Surrogate-model predictions

Gold interstitial migration in orthorhombic YF3 (q=-1) was studied in ML-estimated r²SCAN, where its migration barrier equals 1.05 eV.

The (Be_C + H_C) complex in C [Fd-3m] was studied in surrogate HSE06, where its pair binding energy ((Be_C-H_C)^0 formed from Be_C^+1 + H_C^-1, positive means attraction) equals 3.89 eV.

The (La_Al + Sn_Al) complex in α-Al2O3 [R-3c] was studied in surrogate HSE06 (remark: shallow levels aren't counted), where its trap level E_t − E_v (−1/−2) equals 8.08 eV.

Within ML-estimated HSE06, As on Zr's site next to F on O's site in HfZrO4 [Pc] (an ordered alloy) is found to have a pair binding energy (Fermi energy at the conduction band edge, positive means attraction) of 1.15 eV.

Cobalt interstitial migration in GaN (gallium nitride) (q=0) was studied in ML-r²SCAN, where its migration barrier equals 0.7 eV.

The (F_S + N_i) complex in 2H-MoS2 [P63/mmc] was studied in ML-predicted HSE06 (remark: shallow levels aren't counted), where its trap depth E_c − E_t (0/−1) equals 0.31 eV.

Phosphorus interstitial migration in 3C-SiC (q=+3) was studied in ML-predicted HSE06, where its migration barrier equals 2.45 eV.

The (C_i + Cl_i) complex in beta-Ga2O3 was studied in ML-predicted HSE06, where its pair binding energy ((C_i-Cl_i)^+1 formed from C_i^+1 + Cl_i^0, positive means attraction) equals 0.73 eV.

Hafnium interstitial migration in bixbyite Y2O3 (q=+2) was studied in ML-estimated r²SCAN, where its migration barrier equals 2.03 eV.

The (Ni_i + Ni_i) complex in Si was studied in surrogate HSE06, where its pair binding energy (Fermi energy at the valence band edge, positive means attraction) equals 0.12 eV.

Within surrogate HSE06, the (Cl_O + Ge_La) complex in hexagonal La2O3 (remark: shallow levels aren't counted) is found to have a trap level E_t − E_v (0/−2) of 4.25 eV.

The (C_N + Li_i) complex in beta-Si3N4 was studied in ML-estimated HSE06, where its pair binding energy (Fermi energy at the conduction band edge, positive means attraction) equals -0.19 eV.

The (As_B + Mg_B) complex in h-BN was studied in estimated HSE06 (remark: shallow levels aren't counted), where its trap level E_t − E_v (+1/0) equals 3.11 eV.

Within ML-estimated HSE06, P on Ge's site next to Te on Ge's site in diamond-cubic Ge [Fd-3m] is found to have a pair binding energy (Fermi energy at mid-gap, positive means attraction) of -0.41 eV.

Within ML-predicted HSE06, the (As_Sc + Sc_i) complex in cubic Sc2O3 (remark: shallow levels aren't counted) is found to have a trap level E_t − E_v (0/−1) of 4.41 eV.

W migration by the interstitial mechanism in GaP [F-43m] (zinc-blende, charge +4) was studied in ML-estimated r²SCAN, where its migration barrier equals 1.84 eV.